Estimates only: a machine-learned model predicted what each named method would give, and no value below is a calculation or measurement. Some random noise has been added.

The ML-estimated hybrid DFT (HSE06) functional places the E$_{b}$ (energy released on pairing) for neutral pair from neutral constituents for the In-O pair ($\mathrm{In_{Ge}}$–$\mathrm{O_{Si}}$) in zinc-blende Si$_{0.5}$Ge$_{0.5}$ (an ordered alloy) at 2.17 eV.
The ML-estimated hybrid DFT (HSE06) pairing energy for neutral defects (positive means attraction) for the complex formed by germanium incorporated on the lanthanum sublattice and cadmium incorporated on the lanthanum sublattice in A-La$_2$O$_3$ is 3.3 eV.
System: a cobalt atom occupying a cerium lattice site neighboring a calcium atom occupying a cerium lattice site in ceria (CeO2) (Fm-3m); functional: ML-estimated hybrid DFT (HSE06); pair binding energy (neutral pair from neutral constituents, energy cost of separating the pair): about 0.14 eV.
This section concerns the Zn-on-Si substitution at the interface of Si(001) with an overlayer of amorphous La<sub>0.8</sub>Si<sub>0.2</sub>O<sub>1.6</sub> (remark: an idealized interface; a learned potential made the glass), whose bulk-to-interface segregation energy in ML-estimated DFT (r2SCAN) is about -0.7 eV.
